Predictions of a model fitted to DFT (not calculations).

ML-HSE06 predicts that N_Cl in TaI2Cl2 [Immm, No. 71] (remark: further charges may be stable) has a (0/+1) level relative to the valence band maximum of 0.46 eV.
an ML model of a learned potential predicts that melt-quenched amorphous Ta0.47Si0.34Al0.19O1.138N0.668 has a density ρ of 5.48 g/cm³.